# Neural-network predictions for materials that may not exist (not calculations)

Compound & Symmetry & Theory & ε′(633 nm) \\
\hline
Ga$_{16}$Ge$_3$Mo$_9$ & C2/m, No. 12 & ML-r2SCAN meta-GGA & 12.0 \\